These calculated values have been blurred a little, so none is exact

| compound | space group | system | theory | remark | result |
|---|---|---|---|---|---|
| monoclinic HfO2 | #14 | lutetium–strontium complex (Lu(Hf)–Sr(Hf)) | approximate HSE06 | the host may rearrange around Lu_Hf–Sr_Hf(+2); the host may rearrange around Sr_Hf(+2) | binding energy of the complex (Fermi level at the host's own trapped hole's level, energy cost of separating the pair) -0.34 eV |
| monoclinic Ga2O3 | - | magnesium–sulfur complex (Mg(Ga)–S(O)) | approximate HSE06 | Mg_Ga–S_O(+5) has rearranged away from the named sites; Mg_Ga–S_O(+5) may not be converged; S_O(+4) may not be converged; the host may rearrange around S_O(+4) | binding energy of the complex (Mg(Ga)• + S(O)•••• ⇌ (Mg(Ga)–S(O))•••••, energy cost of separating the pair) 3.46 eV |
| monoclinic ZrO2 | #14 | calcium–nitrogen complex (Ca(Zr)–N(O)) | approximate HSE06 | Ca_Zr–N_O(-1) has rearranged away from the named sites; the host may rearrange around Ca_Zr–N_O(-1) | binding energy of the complex (Ca(Zr)′′ + N(O)• ⇌ (Ca(Zr)–N(O))′, energy cost of separating the pair) 0.48 eV |